Neural-network predictions

compound; symmetry; system; method; remark; result
amorphous Nb95Hf5 oxide; -; -; ML-r2SCAN+rVV10; a learned potential made the glass; mass density 4.31 g cm⁻³
Pd-Cu-Zr compound Pd5CuZr2; P4/mmm, No. 123; -; ML-r2SCAN; -; bulk resistivity at room temperature 13.3 uOhm cm
junction between CaSnO3 and Pb0.5Sr0.5HfO3 grown on K0.5Ag0.5NbO3(001); -; -; an ML model of a dielectric-dependent hybrid+SOC; this method failed a lab check; barrier height for holes going from the first layer to the second layer -1.59 eV
calcium platinum tin oxide (Ca2PtSnO6); P2_1/c, No. 14; Sb-on-Sn substitution; ML-HSE06; further charges may be stable; trap level Et − Ev (+/0) 2.26 eV